Machine-learning estimates for known or invented materials (not calculations).

At the ML-r²SCAN level, YAu on 6H-SiC(0001) shows an interfacial energy σ of 1.49 J m-2.
According to ML-r²SCAN, CrB$_2$ on BAs(001) has an interfacial energy σ of 1.99 J m-2.
According to ML-r²SCAN, Cr3Ga on Ge(001) has an interfacial energy σ of 1.57 J m-2.
At the ML-r²SCAN level, YRh$_5$ on Si(111), with interfacial Ag shows an interfacial energy σ of -2.55 J m-2.
At the ML-r²SCAN level, Zr5Pb3 on GaSb(110) shows an interfacial energy σ of -0.10 J m-2.
At the ML-r²SCAN level, Pd$_2$As on InAlP$_2$(001) shows an interfacial energy σ of 0.43 J m-2.
According to ML-r²SCAN, Sr on c-BN(110) has an interfacial energy σ of 2.61 J m-2.
At the ML-r²SCAN level, PdSi on GaN(0001) shows an interfacial energy σ of 1.09 J m-2.
At the ML-r²SCAN level, NiZn on AlSb(001) shows an interfacial energy σ of 0.72 J m-2.
At the ML-r²SCAN level, ScSb on Si(110), with interfacial In shows an interfacial energy σ of 0.96 J m-2.
According to ML-r²SCAN, TaSn$_2$ on InP(110) has an interfacial energy σ of 0.82 J m-2.
According to ML-r²SCAN, HfIr$_3$ on AlGaAs$_2$(110) has an interfacial energy σ of 0.73 J m-2.